* amorphous Sc0.8Ta0.2O1.24N0.31 gate dielectric on 1L-WS2: ML-r2SCAN with hybrid band edges (remark: a learned potential made the glass; this method failed a lab check) conduction band offset (CBO, Sc0.8Ta0.2O1.24N0.31 minus WS2) 1.74 eV
* orthorhombic Cr4Ga8Co3Ge14 [Pmm2]: ML-r2SCAN plasma energy ħω_p 1.92 eV
* Sc2SeO2 [Immm], (001) surface, from the bulk band edges: ML-HSE06 E_vac − E_VBM 7.08 eV
* amorphous Fe75Hf19Sr6 oxynitride with 7% N: ML-r2SCAN (remark: a learned potential made the glass) static relative permittivity 16.3
* amorphous SiO2/HfO2 interface modified by an oxide layer of 75 at.% Ga and 25 at.% Eu on a cation basis: ML-r2SCAN (remark: a learned potential made the glass; this method failed a lab check; the HfO2 is largely crystalline) Vt shift -0.046 V
* AlB2-type ThNi2(10-10) deposited on cubic BaZrO3(100): ML-r2SCAN+rVV10 with HSE06 band edges (remark: this method failed a lab check) Schottky barrier Φn 1.19 eV
* RuFe in contact with amorphous HfO2: ML-r2SCAN (remark: a learned potential made the glass; this method failed a lab check) Φm,eff 4.32 eV
* monoclinic Ti3V20FeC24 [C2/m]: ML-r2SCAN bulk modulus K 303 GPa
* interface of LaSc0.5Lu0.5O3 with AgTaO3, (001) orientation, at the in-plane lattice constant of KTa0.25Nb0.75O3: an ML model of a dielectric-dependent hybrid + spin-orbit coupling (remark: this method failed a lab check) conduction band offset (AgTaO3 relative to LaSc0.5Lu0.5O3) -2.83 eV
* CuZn(110)/B-terminated W2B(001) (CuAl2 type) stack: ML-r2SCAN+rVV10 (remark: this method failed a lab check) ideal work of separation 3.15 J/m²
* Sr5Sn3 [P63/mcm], (0001) surface: ML-r2SCAN+rVV10 work function 2.44 eV
* interface of LaYO3 with SrHf0.5Sn0.5O3, (001) orientation, at the in-plane lattice constant of LaYO3: an ML model of a dielectric-dependent hybrid + spin-orbit coupling (remark: this method failed a lab check) conduction band offset (SrHf0.5Sn0.5O3 relative to LaYO3) -0.95 eV
* monoclinic Li5In2GaS7 [P2_1/m]: ML-r2SCAN formation energy from the elements -1.19 eV atom⁻¹
* Ti-Ca-B glass (20 at.% Ca and 2 at.% B, balance Ti): ML-r2SCAN (remark: a learned potential made the glass; the modulus is about 15% above a fully relaxed glass's) Young's modulus of elasticity 52.6 GPa
* orthorhombic Si2N2O(110)/orthorhombic MgTe2O5(001) interface: ML-r2SCAN+rVV10 with HSE06 band edges valence band offset (Si2N2O relative to MgTe2O5) -1.05 eV
* Zn2As3 [C2/m]: ML-r2SCAN plasma energy ħω_p 2.88 eV
* tetragonal Mg6Zn3Cd2Ir3 [I4/mmm]: ML-r2SCAN+rVV10 formation energy from the elements -0.26 eV atom⁻¹
* rhombohedral Sb [R-3m], dilute-limit Pt incorporation: ML-r2SCAN+rVV10 solution energy referenced to the solute's elemental chemical potential 0.11 eV
* interface of GaAsSb (Sb content 87.5%) with In0.5Al0.375Ga0.125As, (001) orientation, at the in-plane lattice constant of GaAs0.125Sb0.875: ML-HSE06 + spin-orbit coupling (remark: this method failed a lab check) conduction band offset (In0.5Al0.375Ga0.125As relative to GaAs0.125Sb0.875) -0.31 eV
* amorphous Si-Te (33 at.% Te, balance Si): ML-r2SCAN+rVV10 (remark: a learned potential made the glass) per-atom formation energy 0.12 eV atom⁻¹
* hexagonal NaCaTa2O4F [P-6c2], (0001) surface: ML-r2SCAN specific surface energy 0.88 J/m²
* tetragonal SnO(001)/olivine-type Ca2GeO4(100) interface: ML-r2SCAN+rVV10 with HSE06 band edges valence band offset (SnO relative to Ca2GeO4) 1.87 eV
* rhombohedral CaGeO3 [R-3c], (10-14) surface: ML-r2SCAN E_vac − E_VBM 6.98 eV
* Al4SbSiTe3 [C2/m], (131) surface: ML-r2SCAN specific surface energy 0.40 J/m²
* amorphous S39Se61: ML-r2SCAN with HSE06's shift (remark: a learned potential made the glass; this method failed a lab check) predicted Eg (Tauc) 1.77 eV
* tetragonal Ag4PbMg2SiS8 [P-4]: ML-G0W0 with spin-orbit coupling predicted Eg 1.40 eV
* orthorhombic Rh2Se [Pnnm]: ML-r2SCAN (remark: without LO-TO splitting) ω_max(Γ) 255 cm^-1
* amorphous Te-Se-Hf (23 at.% Se and 4 at.% Hf, balance Te): ML-r2SCAN (remark: a learned potential made the glass) static relative permittivity 31.4
* trigonal Pt2Si [P-3m1], (11-22) surface: ML-r2SCAN+rVV10 specific surface energy 1.74 J/m²
* hexagonal La3Tb5Hf3O18 [P-62m], (11-21) surface: ML-r2SCAN (remark: 4f levels left out) E_vac − E_VBM 5.76 eV
* monoclinic Ba2Mn2AsO3F7 [P2_1/c]: ML-r2SCAN+U average electron effective mass 0.63 m0
* orthorhombic TbSr(SO4)(OH)3 [Pnma]: ML-r2SCAN average electron effective mass 0.83 m0